Estimated by a model fitted to DFT

Calculations on Nb on In's site next to interstitial H in crystalline InGaZnO4, with Ga and Zn ordered in rows with surrogate HSE06 yield a pair binding energy (Nb_In(+2) + H_i(+1) → Nb_In–H_i(+3)) of -0.44 eV. Calculations on the first-neighbour pair formed by substitutional N on the Ge site and one Ni atom in an interstitial position in diamond-cubic Ge (Fd-3m) with ML-HSE06 yield a charge-neutral pair binding energy of 0.56 eV. With surrogate HSE06, we obtain for a nearest-neighbor pair of an I_P substitution and substitutional Ag on the In sublattice in zinc-blende InP (F-43m) an association energy for Ag_In(-2) + I_P(+2) → Ag_In–I_P(0) of 1.66 eV. With ML-HSE06, we obtain for Sr substituting for La immediately neighbouring the P-on-O substitution in rhombohedral LaAlO3 (remark: shallow levels aren't counted) a ε(+6/+4) − E_V of 0.96 eV. With surrogate HSE06, we obtain for a nearest-neighbor pair of a P atom occupying a Hf site and substitutional In on the Si sublattice in HfSiO4 (I41/amd) an association energy for In_Si(+1) + P_Hf(+1) → In_Si–P_Hf(+2) of 0.82 eV. With estimated HSE06, we obtain for Ba on B's site next to Zn on B's site in h-BN (P63/mmc) (remark: shallow levels aren't counted) a 0/-1 thermodynamic level below the CBM of 3.04 eV. Calculations on vanadium hopping between interstitial positions in hexagonal lanthana (#164) (q = 0) with surrogate r²SCAN yield a migration barrier of 1.21 eV. Calculations on Te substituting for O next to Mg at a site normally held by Ge in rutile GeO2 with surrogate HSE06 yield a complex binding energy for total charge +4 of 4.63 eV. With ML-predicted HSE06, we obtain for the first-neighbour pair formed by one Sb atom in place of a host C atom and As on the Si sublattice in 4H-SiC (P63mc) (remark: shallow levels aren't counted) a position of the +2/0 level above the VBM of 2.76 eV. Calculations on Ge occupying one Zn site adjacent to Sc substituting for Zn in zinc-blende ZnS with surrogate HSE06 yield a reaction energy gain for Ge_Zn(0) + Sc_Zn(-1) → Ge_Zn–Sc_Zn(-1) of 0.36 eV. Calculations on a complex of Ag at a Ga site and a vacant O site in β-Ga2O3 (C2/m) with estimated HSE06 (remark: shallow levels aren't counted) yield a +2/+1 ionization level above the VBM of 0.64 eV. Calculations on La occupying one Hf site as a nearest neighbour of Be at an interstitial site in monoclinic HfO2 with surrogate HSE06 (remark: shallow levels aren't counted) yield a +1/-1 transition level relative to the CBM (downward) of 1.16 eV. With estimated HSE06, we obtain for Lu on Ga's site next to Si on As's site in zinc-blende GaAs (remark: shallow levels aren't counted) a 0/-1 thermodynamic level (from VBM) of 0.21 eV. Calculations on a single Lu atom replacing Zr and the Sr_Zr substitutional defect side by side in monoclinic ZrO2 (P21/c) with estimated HSE06 (remark: shallow levels aren't counted) yield a 0/-1 level relative to the VBM of 0.83 eV. Calculations on the 1NN complex of one K atom in an interstitial position with substitutional W on the Sc site in cubic Sc2O3 with estimated HSE06 (remark: shallow levels aren't counted) yield a transition level above valence band (+3/+2) of 2.82 eV. Calculations on one O atom in place of a host S atom paired with Hf at a site normally held by W at nearest-neighbour distance in bulk 2H-WS2 with ML-HSE06 (remark: shallow levels aren't counted) yield a transition level above valence band (-1/-2) of 0.64 eV. With ML-predicted HSE06, we obtain for a nearest-neighbor pair of an extra, interstitial F atom and Li on the Zr site in HfZrO4 (Pc) (an ordered alloy) (remark: shallow levels aren't counted) a (-2/-4) level measured from the valence band maximum of 2.24 eV. Calculations on substitutional Cl on the O sublattice diffusing with a O vacancy, q = +3 in Y3Al5O12 (Ia-3d) (garnet) with ML-r2SCAN yield an activation energy for migration of 1.93 eV. With surrogate HSE06, we obtain for Cu at an interstitial site as a nearest neighbour of Sc on the Si sublattice in α-quartz SiO2 an energy released by the reaction Sc_Si(-1) + Cu_i(-1) → Sc_Si–Cu_i(-2) of -0.11 eV. Calculations on the Al_Ge-Zn_Ge pair in zinc-blende SiGe (an ordered alloy) with ML-predicted HSE06 yield a binding energy with the Fermi level at mid-gap of -0.63 eV. Calculations on C on the Si sublattice adjacent to the Sc-on-Si substitution in β-Si3N4 (P63/m) with ML-predicted HSE06 (remark: shallow levels aren't counted) yield a transition level below conduction band (+1/0) of 5.47 eV. Calculations on Sc on Ce's site next to interstitial Cr in fluorite CeO2 with ML-predicted HSE06 yield a binding energy (positive if they attract) (Sc_Ce(-1) + Cr_i(+1) → Sc_Ce–Cr_i(0)) of 0.94 eV. With ML-predicted r2SCAN, we obtain for interstitial Bi atoms with charge +5 in fluorite CaF2 a diffusion barrier of 3.06 eV. With estimated r2SCAN, we obtain for vacancy-mediated Te_P (V_P partner), q = -2 in GaP (F-43m) (zinc-blende) a diffusion barrier of 3.16 eV. With ML-predicted HSE06, we obtain for the Sn_Ti-Cu_i pair in anatase TiO2 a binding energy of the neutral pair of 0 eV. Calculations on Br on the Si site paired with a Si vacancy carrying total charge +1 in Si (Fd-3m) (diamond-cubic) with ML-estimated r2SCAN yield a migration barrier of 2.06 eV. Calculations on a Sn atom occupying an In site paired with a Mn_i interstitial in bixbyite In2O3 with ML-HSE06 yield a binding energy in the neutral charge state of -0.01 eV. Calculations on substitutional Mn on the Mg sublattice paired with a V_Mg vacancy in periclase (MgO) with surrogate HSE06 yield a defect-pair binding energy for Mn_Mg(+2) + v_Mg(-1) → Mn_Mg–v_Mg(+1) of 2.02 eV. Calculations on Ru on interstitial sites, q = 0 in zinc-blende AlAs with ML-HSE06 yield a migration barrier of 1.1 eV. With ML-predicted HSE06, we obtain for the N-on-O substitution with the C interstitial as its nearest neighbour in wurtzite BeO (remark: shallow levels aren't counted) a transition level above valence band (+3/+1) of 2.2 eV. With estimated HSE06, we obtain for the Cu_Zn substitutional defect paired with a single Cu atom replacing Zn at nearest-neighbour distance in wurtzite ZnO (P63mc) a binding energy of the -1 complex of 0.22 eV. With ML-estimated HSE06, we obtain for a vacancy of N next to interstitial Li in wurtzite GaN a binding energy (positive if they attract) (v_N(-1) + Li_i(+1) → v_N–Li_i(0)) of 1.29 eV.